Rough figures, taken from calculations and perturbed at random.

Question: For a Si_N-H_i pair in beta-silicon nitride, what is the metastable donor level (+/0) above Ev in approximate HSE? Answer: about 1.2 eV.
Next is a H_i-H_i pair in wurtzite beryllium oxide (P63mc, hexagonal), where approximate r²SCAN puts the metastable double acceptor level (-/2-) above Ev at about 4.55 eV.
Turning to a Ge_Y-Ge_Y pair in cubic yttria (Ia-3, cubic), the approximate r²SCAN metastable acceptor level (0/-) above Ev amounts to 3.68 eV.
What does approximate r²SCAN give for the metastable double acceptor level (-/2-) above Ev of a C_Al-Y_Al pair in corundum (aluminum oxide)? about 5.31 eV.
The approximate HSE number for the metastable transition level (4+/3+) above Ev of a N_O-H_i pair in IGZO (InGaZnO4) (P2/m, monoclinic, an ordered alloy) is 0.41 eV.
For reference, the approximate HSE metastable transition level (5-/6-) above Ev for a B_Be-B_Be pair in bromellite (beryllium oxide) (remark: B_Be–B_Be(-6) has rearranged away from the named sites; some electrons of B_Be–B_Be(-6) may be the host's own; B_Be–B_Be(-6) may not be converged) is about 8.19 eV.
According to approximate r²SCAN, the metastable double acceptor level (-/2-) above Ev for O_i in 4H-silicon carbide (P63mc, hexagonal) equals about 1.4 eV.
The approximate r²SCAN result for the metastable transition level (5+/4+) above Ev of a F_O-N_O pair in wurtzite zinc oxide (remark: F_O–N_O(+5) has rearranged away from the named sites; F_O–N_O(+5) may not be converged) is -1.23 eV.
The predicted metastable double donor level (2+/+) above Ev for a F_O-v_O pair in wurtzite beryllium oxide, using approximate r²SCAN, is 2.73 eV.
Question: For a N_O-H_i pair in zircon-type hafnium silicate, what is the metastable double donor level (2+/+) above Ev in approximate HSE? Answer: about 1.55 eV.
Q: What is the approximate r²SCAN metastable double donor level (2+/+) above Ev for a C_O-Cl_O pair in β-gallium(III) oxide? A: about 0.69 eV.
Property: metastable double acceptor level (-/2-) above Ev; system: v_Y in cubic yttria (Ia-3, cubic); approximate PBE0 value: 2.21 eV.
